Predictions of a model fitted to DFT for known or invented materials (not first-principles results):

| crystal | method | remark | static k value |
|---|---|---|---|
| amorphous As22Y15Se63 | ML-r²SCAN | a learned potential made the glass | 14 |
| amorphous Ge21Te53S26 | ML-r²SCAN | a learned potential made the glass | 18 |
| a-Hf–Al–Ta–O (16.5 at.% Hf, 14.4 at.% Al, 4.2 at.% Ta and 65 at.% O) | ML-r²SCAN | a learned potential made the glass | 15 |
| a-AlAgSe (atomic ratio Al:Ag:Se = 29:24:47) | ML-r²SCAN | a learned potential made the glass | 12 |